Formula & Symmetry & Theory & Result \\
\hline
ZnNi2 & Fd-3m & ML-r2SCAN, quasi-harmonic to first order & average linear CTE at 300 K (r2SCAN) 13.0 10⁻⁶/K \\
silicon nitride & I-43d & ML-r2SCAN, quasi-harmonic to first order & average linear CTE at 300 K (r2SCAN) 1.6 10⁻⁶/K \\
AlSb & P4/nbm & ML-r2SCAN+rVV10 & αV/3 at 300 K 4.9 10⁻⁶/K \\
niobium germanide (NbGe) & I4₁/amd & ML-r2SCAN meta-GGA & αV/3 at 300 K 9.2 10⁻⁶/K \\
As1 Lu1 O8 P1 Y1 & P2 & ML-r2SCAN meta-GGA & αV/3 at 300 K 5.5 10⁻⁶/K \\
Fe₃Ni₂ intermetallic & R-3m & ML-r2SCAN, quasi-harmonic to first order & average linear CTE at 300 K (r2SCAN) 11.7 10⁻⁶/K \\
Fe7 Pd1 Si8 W8 & P-42m & ML-r2SCAN meta-GGA & αV/3 at 300 K 6.0 10⁻⁶/K \\
erbium cobalt gallium carbide (ErCoGaC) & P-6m2 & ML-r2SCAN, quasi-harmonic to first order & average linear CTE at 300 K (r2SCAN) 9.2 10⁻⁶/K \\
TaRu7 & P-6m2 & ML-r2SCAN meta-GGA & αV/3 at 300 K 6.7 10⁻⁶/K \\
Al5 Nb9 O26 Si2 Sr1 & P-3c1 & ML-r2SCAN, quasi-harmonic to first order & average linear CTE at 300 K (r2SCAN) 4.5 10⁻⁶/K \\
Ca3 Hg6 Mo2 O30 Ra6 Te3 & P-42₁m & ML-r2SCAN meta-GGA & αV/3 at 300 K 9.6 10⁻⁶/K \\
Ba3Si4 & P42/mnm & ML-r2SCAN meta-GGA & αV/3 at 300 K 13.3 10⁻⁶/K \\